Estimates, from a fitted model

ML-estimated volume per atom [Å³]:
tricesium phosphate 21.6
YbGaSn 24.1
CuWO₂ 11.91
Tb₃IrBr₃ 27.7
Sc₂NiC₄ 11.01
CaAl₂P₂O₇ (No. 155) 13.93
KNdP₄S₁₂ 24.7
NaSnSb 31.4
Ba1.8Ca0.2YbTaO6 14.60
Si₀.₁Sn₀.₉Ge₃Te₄ 28.5
Rb₂YAlSi₄O₁₂ 14.90
Pd₅Ir₄ 14.36
CaO8Rb2SiZn4 14.44
Nb2CdP6O21 14.07
H₃LuO₁₂S₃ 12.02
Ga₃AgSnSe₇ 25.5